{"compound": "NiRa2PdO5", "space_group": "Immm", "method": "ML-r2SCAN meta-GGA", "estimated VBM–CBM gap [eV]": 0.00}
{"compound": "Co6Hf5", "space_group": "C2/m", "system": "(131) slab", "method": "ML-RPBE", "DFT-RPBE adsorption energy E_ads of N [eV]": -1.79}
{"compound": "ReRaF6", "space_group": "R-3m", "method": "ML-r2SCAN meta-GGA", "E_form [eV per atom]": -3.11}
{"compound": "Ta4Ga4Sr7MgO24", "space_group": "P-4", "method": "ML-PBE0", "electronic contribution to the dielectric constant": 3.93}